Output of a DFT surrogate for possibly hypothetical materials (not calculations):

monolayer α-In2Se3 (tetrahedral In down) on a Ti2CCl2 electrode | ML-r²SCAN+rVV10 | unrelaxed interfacial cleavage energy 0.2 J m⁻²
rhombohedral Pb6WO6(BO3)2 (space group #166) | ML-r²SCAN+rVV10 | average electron effective mass 1.0 m_0
bct In(101) on a hexagonal MoS2(0001) substrate, coincidence cell 2 | ML-r²SCAN+rVV10 (remark: this method failed a lab check) | work of separation 0.4 J m⁻²
a-Zr–W–Ti–Te–O (13.9 at.% Zr, 9.1 at.% W, 4.8 at.% Ti, 2.4 at.% Te and 69.7 at.% O) | ML-r2SCAN meta-GGA (remark: a learned potential made the glass) | zero-frequency dielectric constant 17
Ga3BiTe (space group P21/m), (102) surface | ML-r²SCAN+rVV10 | E_vac − EF 4.3 eV
2L-Cr2Si2O5(OH)4 | ML-r²SCAN+rVV10 (remark: this method failed a lab check) | work of separation 0.51 J m⁻²
SrScO(SbO4) (space group P21), (100) surface | ML-r2SCAN meta-GGA | specific surface energy 1.0 J m⁻²
a-Sc–La–Ge–O (15.8 at.% Sc, 15.8 at.% La, 6.9 at.% Ge and 61.4 at.% O) | ML-r2SCAN meta-GGA (remark: a learned potential made the glass) | zero-frequency dielectric constant 20
monoclinic BaY2Ge3O10 (space group #8) | ML-HSE06 hybrid DFT | predicted bandgap 5.0 eV
monoclinic CdGa3AgSe5S3 (space group #15) | ML-r2SCAN meta-GGA | clamped-ion permittivity ε∞ computed with the r2SCAN functional 7.1
a-GeSbTeSe (atomic ratio Ge:Sb:Te:Se = 24:19:33:24) | ML-r²SCAN with HSE06's shift (remark: a learned potential made the glass; this method failed a lab check) | predicted Tauc gap 0.8 eV
LiY4N5 (space group C2/m), (101) surface | an ML model of the study of adsorption in HSE06+D4 (starting from r²SCAN's structures) | E_ads of CO (HSE06+D4) -2.2 eV
tetragonal Mn3NiRh12 (space group #123) | ML-r2SCAN meta-GGA | Drude plasma energy ħΩ_p 4.7 eV
rhombohedral BeGaAsTe (space group #160), point defect Ca(i) | an ML model of the study of a defect (r²SCAN, against HSE06's band edges) (remark: further charges may be stable) | ΔEf of the defect at midgap under optimal growth conditions for its formation 3.5 eV
Te2As3Au3S3O7 (space group P-1), Sr on Au's site | ML-HSE06 hybrid DFT (remark: further charges may be stable) | (+1/0) CTL above the VBM 1.3 eV
cubic BaF2(111) on an orthorhombic PdSe2(001) substrate | ML-r²SCAN+rVV10 with HSE06 band edges | valence-band offset (BaF2 minus PdSe2) -4.1 eV
rhombohedral Ba9Sr6Ti2Si7N22 (space group #160), at 300 K | ML-r2SCAN meta-GGA | monoisotopic lattice thermal conductivity 1.6 W/mK
orthorhombic IrMn2 (space group #70), neutral point defect V(Ir), Ir-rich | ML-r2SCAN meta-GGA | formation energy 2.5 eV
Re3Hf on amorphous Al2O3 | ML-r2SCAN meta-GGA (remark: a learned potential made the glass; this method failed a lab check) | effective workfunction Φ_eff 3.9 eV
Mg2GeSe4 (space group Pnma), Sc on Ge's site | ML-r²SCAN with HSE06 band edges (remark: further charges may be stable) | acceptor ionization energy (0/-1) 0.5 eV
trigonal KMgIrH6 (space group #156) | ML-r2SCAN meta-GGA | shear modulus 19 GPa
I4/m Nb5Se4(110) on R-3m NiCl2(0001) | ML-r²SCAN+rVV10 with HSE06 band edges (remark: this method failed a lab check) | electron Schottky barrier 1.0 eV
hexagonal NaMg2Zr3 (space group #187) | ML-r²SCAN+rVV10 | bulk modulus 47 GPa
amorphous Mg0.2Be0.8O deposited on 4H-SiC | ML-r²SCAN with hybrid band edges (remark: a learned potential made the glass; this method failed a lab check) | conduction-edge offset (Be0.8Mg0.2O1 relative to 4H-SiC) 1.6 eV
I4/mmm Sr2ZnN2(001) on Ibam SiS2(110) | ML-r²SCAN+rVV10 with HSE06 band edges | valence-band offset (Sr2ZnN2 minus SiS2) 3.2 eV
amorphous La34Al34Zr32 oxide | ML-r2SCAN meta-GGA (remark: a learned potential made the glass) | zero-frequency dielectric constant 19
Sc4N3 (space group Imm2) | ML-r2SCAN meta-GGA | shear modulus 113 GPa
2L-WFeCl5 | ML-r²SCAN+rVV10 (remark: this method failed a lab check) | work of separation 0.21 J m⁻²
orthorhombic Ca5Mg2P6 (space group #55) | ML-r2SCAN meta-GGA | shear modulus 41 GPa
monoclinic La4Rh3Sn2 (space group #12) | ML-r2SCAN meta-GGA | shear modulus 20 GPa
amorphous SiO2/HfO2 with an oxide layer of 50% Tc and 50% Ba | ML-r2SCAN meta-GGA (remark: a learned potential made the glass; this method failed a lab check; the HfO2 is largely crystalline) | shift in threshold voltage -0.85 V
monoclinic RbCsHgBr4 (space group #11) | ML-r²SCAN+rVV10 | predicted bandgap 2.7 eV